Estimated by a model fitted to DFT

| Crystal | Space group | System | Functional | Result |
|---|---|---|---|---|
| diamond cubic Si | - | N-on-Si substitution and an extra Si atom between lattice sites on neighbouring sites | surrogate HSE06 | stabilization energy of the pair in N_Si(0) + Si_i(+1) → N_Si–Si_i(+1) 3.59 eV |
| α-Al2O3 | - | Ge on Al's site next to interstitial Fe | estimated HSE06 | energy released by the reaction Ge_Al(-1) + Fe_i(0) → Ge_Al–Fe_i(-1) 0.86 eV |
| 4H-SiC | P63mc | first-neighbour pair formed by one Mg atom in place of a host C atom and an extra H atom between lattice sites | ML-estimated HSE06 | equilibrium binding energy at mid-gap 2.31 eV |
| InGaZnO4 | P2/m | complex of substitutional Ag on the Zn sublattice and Li replacing an In atom, an ordered alloy | surrogate HSE06 | binding energy of the -2 complex 0.15 eV |
| o-HfO2 | Pca21 | Ag_Hf-F_O complex | surrogate HSE06 | binding energy (positive if they attract) (Ag_Hf(-3) + F_O(+1) → Ag_Hf–F_O(-2)) 1.24 eV |
| β-Ga2O3 | - | Ba_Ga-Be_Ga pair | ML-estimated HSE06 | binding energy of the neutral pair 1.44 eV |
| wurtzite GaN | P63mc | Cd_Ga-Re_Ga pair | ML-HSE06 | binding energy of the +1 complex 1.11 eV |
| hexagonal La2O3 | P-3m1 | Ge-on-La substitution with substitutional Ga on the La site as its nearest neighbour | ML-predicted HSE06 | binding energy of the pair in charge state -1 0.34 eV |